According to ML-DFT (r2SCAN), RbCN2H in Pbcm has a refractive index anisotropy (Δn) of 0.180.
At the ML-hybrid DFT (HSE06) level, Mg1 Na4 Se6 V2 in C2 shows a refractive index anisotropy (Δn) of 0.531.
At the ML-DFT (r2SCAN) level, F2 O7 Pb1 Si2 Y2 in P-1 shows a refractive index anisotropy (Δn) of 0.040.
At the ML-r2SCAN and r2SCAN+rVV10 level, Ag1 Se4 Sn2 Y1 in P2/m shows a refractive index anisotropy (Δn) of 0.255.